Formula  Space group  Case  Method  Remark  Result
Al2ScV2(1 1 2) surface  I4/mmm  -  ML-r2SCAN meta-GGA  -  surface energy 1.7 J m⁻²
Zr3SbS  Pnma  (101) surface  ML-r2SCAN meta-GGA  -  F adsorption energy (r2SCAN) -2.9 eV
F8GeSr2(1 0 -1) surface  C2/m  from the bulk band edges  ML-r²SCAN+rVV10  -  ionization potential 9.0 eV
a-Ga19Te81  -  -  ML-r²SCAN+D3  a learned potential made the glass  predicted band gap excluding tail states 0.9 eV
NaScS2  R-3m  -  ML-HSE06 hybrid DFT  -  optical permittivity ε_opt 5.2
CaO12Sc4V2  R3m  -  ML-r²SCAN+U  -  bulk modulus 127 GPa
In0.4375Ga0.5625As0.6875P0.3125/Si heterojunction on GaAs(110)  -  -  ML-HSE06+SOC  this method failed a lab check  valence band offset ΔEv (positive if lower in Si) 0.1 eV
Al3Te5(1 0 0) surface  Pmma  -  ML-r2SCAN meta-GGA  -  ionization potential 4.9 eV
Fe3Ni6P4Sb(0 0 1) surface  P422  -  ML-RPBE  -  RPBE-calculated adsorption energy E_ads for CH3 0.7 eV
C12HfTi2Zr9  F-43m  -  ML-r²SCAN, from the Fermi surface  -  mean intraband plasma frequency 2.9 eV
TlLuTe2  R-3m  Zr on Lu's site, in the growth that favours it most  ML-r²SCAN+rVV10 with HSE06 band edges  further charges may be stable  midgap formation energy 0.5 eV
CoDy4Ru3Sn2  Immm  -  ML-r2SCAN meta-GGA  -  E_f -0.5 eV/atom
Ga6La2Sr(0001) surface  P6/mmm  -  ML-r2SCAN meta-GGA  -  surface energy 1.2 J m⁻²
NbSc2Se  R-3m  -  ML-vdW-DF-cx  -  predicted Eg 0.0 eV
Br5PSSi  P21/c  -  ML-r²SCAN+rVV10  -  G-modulus 5 GPa
a-B0.7Al0.3O1.5/InP gate stack  -  -  ML-r²SCAN with hybrid band edges  a learned potential made the glass; this method failed a lab check  conduction band offset ΔEc (positive if lower in InP) 4.6 eV
PtMoN2  P63/mmc  (11-21) surface  ML-r2SCAN meta-GGA  -  work function 4.9 eV
Dy2LaO6Rh(2 1 0) surface  P21/c  from the bulk band edges  ML-HSE06 hybrid DFT  4f levels left out  ionization potential 5.2 eV
MoO6S  P3  -  ML-r²SCAN+U  -  bulk modulus 40 GPa
SnIn2I4  C2/m  -  ML-r²SCAN+rVV10  -  hole effective mass mp* 0.3 m₀
a-Ge0.6Al0.4O1.54N0.17/GaN gate stack  -  -  ML-r²SCAN with hybrid band edges  a learned potential made the glass; this method failed a lab check  conduction band offset ΔEc (positive if lower in GaN) 1.4 eV
LaCo2Si  P63/mmc  -  ML-r2SCAN meta-GGA  -  predicted Eg 0.0 eV
Bi4In2Nb2O11Y6(1 0 0) surface  Fm-3m  -  ML-r2SCAN meta-GGA  -  surface energy 0.8 J m⁻²
ZrTaN3  Pmn21  (110) surface  ML-DFT (PBEsol)  -  ionization potential 5.8 eV